Mg₅CaO₆ (space group C2/m), point defect Sc_{Mg} / ML-DFT-HSE06 (remark: further charges may be stable) / transition level above valence band (+1/0): 5.7 eV
Cu2B2SeS3 (space group C2), Br on Se's site / ML-r2SCAN with HSE06 band edges (remark: further charges may be stable) / transition level above valence band (0/-1): 2.1 eV
Be2Ge2AsP3 (space group C2) / ML-DFT-r2SCAN / static dielectric constant: 11
F₂ZnSnTeS₃ (space group P1) / ML-DFT-HSE06 / estimated band gap: 1.8 eV